This thesis concerns Ni₀.₉₅In₀.₀₅, which has an ML-estimated elastic constant C44 of 111 GPa.